Rough figures, taken from calculations and perturbed at random.

At the approximate r²SCAN+rVV10 with HSE06 band edges level, the conduction-band offset (CH minus In2Se3-tet) for CH/In2Se3-tet bilayer is 2.36 eV.
When Mg(OH)2/InSe bilayer is treated with approximate r²SCAN+rVV10 with HSE06 band edges, the conduction-band offset (Mg(OH)2 minus InSe) is about 2.74 eV.
For reference, the approximate r²SCAN+rVV10 with HSE06 band edges conduction-band offset (In2Se3-oct minus PtO2) for In2Se3-oct/PtO2 bilayer is -0.94 eV.
What does approximate r²SCAN+rVV10 with HSE06 band edges give for the conduction-band offset (ZrSeS minus MoTeSe) of ZrSeS/MoTeSe bilayer? about -0.84 eV.
In the case of BiTeCl on MoTe2 (remark: unreliable, as it has next to no gap), the conduction-band offset (BiTeCl minus MoTe2) from approximate r²SCAN+rVV10 with HSE06 band edges is -2.2 eV.
Within the approximate r²SCAN+rVV10 with HSE06 band edges approximation, the conduction-band offset (PdS2 minus MoSTe) for PdS2/MoSTe bilayer takes the value about -0.6 eV.
System: HfNI on WTeS; functional: approximate r²SCAN+rVV10 with HSE06 band edges; conduction-band offset (HfNI minus WTeS): about 0.53 eV.
Density functional theory with approximate r²SCAN+rVV10 with HSE06 band edges puts the conduction-band offset (In2Se3-tet minus MoSi2N4) for In2Se3-tet on MoSi2N4 at about -0.76 eV.
